Surrogate-model predictions for possibly hypothetical materials.

Task: estimate the ML-r2SCAN meta-GGA result for Cd2ScZrO6 (space group P2_1/c).
Answer: elastic constant (C33) 226 GPa

Task: estimate the ML-r2SCAN meta-GGA result for SrRh6GeGa3 (space group P-6m2).
Answer: elastic constant (C33) 238 GPa

Task: estimate the ML-r2SCAN meta-GGA result for MgHgHfS4 (space group P1).
Answer: elastic constant (C33) 86 GPa

Q: What does ML-r2SCAN meta-GGA give for Ba3Al3TaSi2O14 (space group P321)?
A: The elastic constant (C33) is 199 GPa.

Q: What does ML-r2SCAN meta-GGA give for SrAl3Ge2 (space group P-6m2)?
A: The elastic constant (C33) is 96 GPa.

Task: estimate the ML-r2SCAN meta-GGA result for Mg3Ga4O4 (space group C2/m).
Answer: elastic constant (C33) 181 GPa

Q: What does ML-r2SCAN meta-GGA give for Sc12Al3Fe4Pd2Rh3 (space group P4_2/n)?
A: The elastic constant (C33) is 151 GPa.

Task: estimate the ML-r2SCAN meta-GGA result for LuSc7Ti4N12 (space group Pmmm).
Answer: elastic constant (C33) 461 GPa

Task: estimate the ML-r2SCAN meta-GGA result for Mo2V3Si (space group Cmmm).
Answer: elastic constant (C33) 356 GPa

Q: What does ML-r2SCAN meta-GGA give for Ce7Si4 (space group C2/m)?
A: The elastic constant (C33) is 88 GPa.

Task: estimate the ML-r2SCAN meta-GGA result for Sc4CN (space group C2/m).
Answer: elastic constant (C33) 194 GPa

Task: estimate the ML-r2SCAN+rVV10 result for BiSc3S2 (space group Immm).
Answer: elastic constant (C33) 155 GPa

Q: What does ML-r2SCAN+rVV10 give for Cs4OBr2 (space group I4/mmm)?
A: The elastic constant (C33) is 30 GPa.

Q: What does ML-r2SCAN meta-GGA give for SrCu7Zn5 (space group Imm2)?
A: The elastic constant (C33) is 167 GPa.

Task: estimate the ML-r2SCAN meta-GGA result for NdHO (space group P4/nmm).
Answer: elastic constant (C33) 187 GPa

Q: What does ML-r2SCAN+rVV10 give for Rb2Sr2ZnI8 (space group Pnma)?
A: The elastic constant (C33) is 19 GPa.

Q: What does ML-r2SCAN+rVV10 give for Ba2FeSiN (space group P2_1/m)?
A: The elastic constant (C33) is 65 GPa.

Task: estimate the ML-r2SCAN+U result for Ba4Sr2Te3Ru3O18 (space group I4/mmm).
Answer: elastic constant (C33) 176 GPa

Task: estimate the ML-r2SCAN meta-GGA result for Ba6IrPdAu2 (space group R3).
Answer: elastic constant (C33) 36 GPa

Q: What does ML-r2SCAN meta-GGA give for Au3SrMg2 (space group P4mm)?
A: The elastic constant (C33) is 89 GPa.

Task: estimate the ML-r2SCAN meta-GGA result for Sc3HfZn8 (space group R3m).
Answer: elastic constant (C33) 190 GPa

Q: What does ML-r2SCAN meta-GGA give for V6Mo2Mn (space group C2/m)?
A: The elastic constant (C33) is 280 GPa.

Q: What does ML-r2SCAN meta-GGA give for PbTa3O6 (space group P6_3/mcm)?
A: The elastic constant (C33) is 168 GPa.

Q: What does ML-r2SCAN+rVV10 and r2SCAN give for Zn3TeS2 (space group Cc)?
A: The elastic constant (C33) is 118 GPa.

Q: What does ML-r2SCAN meta-GGA give for Ba5Al4Ga (space group P4/mmm)?
A: The elastic constant (C33) is 37 GPa.

Q: What does ML-r2SCAN meta-GGA give for Nb2Mg2Pd (space group P6/mmm)?
A: The elastic constant (C33) is 200 GPa.

Task: estimate the ML-r2SCAN meta-GGA result for Al5Ge4 (space group Pnma).
Answer: elastic constant (C33) 126 GPa

Task: estimate the ML-r2SCAN meta-GGA result for V3Pd2Pt13Rh2 (space group Cmmm).
Answer: elastic constant (C33) 358 GPa

Q: What does ML-r2SCAN meta-GGA give for Al4TlGa7Ni12Pt6 (space group Pm)?
A: The elastic constant (C33) is 245 GPa.

Task: estimate the ML-r2SCAN+rVV10 result for V2RuC (space group R32).
Answer: elastic constant (C33) 475 GPa

Q: What does ML-r2SCAN+rVV10 give for TaS6Cl3 (space group R-3c)?
A: The elastic constant (C33) is 31 GPa.

Task: estimate the ML-r2SCAN+U+rVV10 result for Pa7I8Br8 (space group Pmn2_1).
Answer: elastic constant (C33) 41 GPa